LiZn2InTe4 (I-42m, No. 121); ML-r2SCAN+rVV10; c-axis hole mass m_h,c: 0.6 m_e
BaPdSe (P6_3/mmc, No. 194); ML-r2SCAN+rVV10; c-axis hole mass m_h,c: 1.6 m_e
K2Rb4Pd3I18 (P-31m, No. 162); ML-r2SCAN+rVV10; c-axis hole mass m_h,c: 1.3 m_e
Li3Tl7Sn3IrBr17 (I222, No. 23); ML-r2SCAN+rVV10; c-axis hole mass m_h,c: 3 m_e
C14H12Br2HgN2O4 (C2/c, No. 15); ML-r2SCAN+rVV10; c-axis hole mass m_h,c: 3.0 m_e
CsKMgH4 (Cmcm); ML-r²SCAN; c-axis hole mass m_h,c: 1.2 m_e
NaSb2NS10 (I4/m, No. 87); ML-r2SCAN+rVV10; c-axis hole mass m_h,c: 1.9 m_e
Zn2Te2O7 (P1, No. 1); ML-r²SCAN; c-axis hole mass m_h,c: 4 m_e